C18H14F4Cl2O4 in C2/m by ML-r2SCAN+rVV10 => CBM effective mass 5.6 m_0
KNbOBr4 in #5 by ML-r2SCAN+rVV10 => CBM effective mass 2.14 m_0
Fe7B2Au7S17 in #1 by ML-r2SCAN => CBM effective mass 6.9 m_0
As2IrOsO10 in #15 by ML-r2SCAN+U => CBM effective mass 2.9 m_0
CaZn4Se5 in Pmn21 by ML-HSE06 with spin-orbit coupling where it matters, over all directions => CBM effective mass 0.193 m_0
GeSi4H2 in P-3m1 by ML-r2SCAN => CBM effective mass 0.35 m_0
Mn2O2(SeO3) in #2 by ML-r2SCAN+U => CBM effective mass 3.0 m_0
Sc2Te3 in #2 by ML-r2SCAN => CBM effective mass 0.69 m_0
LaY3S6 in #11 by ML-r2SCAN => CBM effective mass 0.74 m_0
TmVO4 in Cmcm by ML-r2SCAN => CBM effective mass 1.39 m_0
Ca3Ni(SeO3)4 in #88 by ML-r2SCAN+U => CBM effective mass 16.4 m_0
Sr2DySbO6 in #14 by ML-r2SCAN => CBM effective mass 0.49 m_0
TiP2S8 in #118 by ML-r2SCAN+rVV10 => CBM effective mass 3.4 m_0
Cs2NaCdBr5 in #36 by ML-r2SCAN+rVV10 => CBM effective mass 0.46 m_0
LiMnScTi3O8 in R3m by ML-r2SCAN => CBM effective mass 3.5 m_0
Sr2Ga3Se6O16F5 in #127 by ML-r2SCAN => CBM effective mass 2.74 m_0
NaLi3MoO5 in #2 by ML-r2SCAN+U => CBM effective mass 7.9 m_0
P2N7H12F in #2 by ML-r2SCAN+rVV10 => CBM effective mass 0.58 m_0
CsRbSiTe3 in #6 by ML-r2SCAN+rVV10 => CBM effective mass 0.92 m_0
LiPuVO6 in #2 by ML-r2SCAN => CBM effective mass 10.8 m_0
K4P2O6·4H2O in #14 by ML-r2SCAN+rVV10 => CBM effective mass 0.58 m_0
Zn2CoCr3O8 in #166 by ML-r2SCAN+U => CBM effective mass 2.25 m_0
Nb5V7O30 in #3 by ML-r2SCAN+rVV10 => CBM effective mass 1.63 m_0
Sr2Bi2ZnTi3O12 in #101 by ML-r2SCAN => CBM effective mass 0.77 m_0